# Neural-network predictions for possibly hypothetical materials

## a-SiO₂/largely disordered Ni₃V interface
ML-r2SCAN results
remark: a learned potential made the glass
W_sep (unrelaxed): 1.63 J/m^2

## a-ZrO₂/Bi₃Sr interface, with 7 O/nm² at the interface
ML-r2SCAN results
remark: a learned potential made the glass
W_sep (unrelaxed): 3.00 J/m^2